Values estimated by a neural network for real and hypothetical materials

Calculations on Cs1 P1 S5 Zr1 (#2) with ML-r²SCAN with spin–orbit coupling yield an electronic band gap at the r2SCAN+SOC level of 2.1 eV.
Calculations on In2 S2 Te1 (#109) with ML-r²SCAN with spin–orbit coupling yield an electronic band gap at the r2SCAN+SOC level of 1.9 eV.
With ML-r²SCAN with spin–orbit coupling, we obtain for Be4 H12 Mg1 Zn1 (#14) an electronic band gap at the r2SCAN+SOC level of 5.2 eV.
Calculations on C15H15SiSe2 (P-1) with ML-r²SCAN with spin–orbit coupling yield an electronic band gap at the r2SCAN+SOC level of 1.3 eV.
With ML-r²SCAN with spin–orbit coupling, we obtain for Sr2LuAlO5 (Ima2) an electronic band gap at the r2SCAN+SOC level of 3.6 eV.
Calculations on H12 O2 Se16 Te2 (#14) with ML-r²SCAN with spin–orbit coupling yield an electronic band gap at the r2SCAN+SOC level of 1.4 eV.
With ML-r²SCAN with spin–orbit coupling, we obtain for F5 In1 Pb2 (#140) an electronic band gap at the r2SCAN+SOC level of 3.1 eV.
With ML-r²SCAN with spin–orbit coupling, we obtain for Ba1 O8 Sn1 V2 (#164) an electronic band gap at the r2SCAN+SOC level of 3.8 eV.
With ML-r²SCAN with spin–orbit coupling, we obtain for Zn4O2NF (Pc) an electronic band gap at the r2SCAN+SOC level of 1.2 eV.
Calculations on In2Ag2H7N7 (C2/m) with ML-r²SCAN with spin–orbit coupling yield an electronic band gap at the r2SCAN+SOC level of 1.3 eV.
With ML-r²SCAN with spin–orbit coupling, we obtain for Ba1 Ca1 F7 Rh1 (#13) an electronic band gap at the r2SCAN+SOC level of 2.5 eV.
With ML-r²SCAN with spin–orbit coupling, we obtain for Mg2 Pb1 S2 Se2 (#166) an electronic band gap at the r2SCAN+SOC level of 0.3 eV.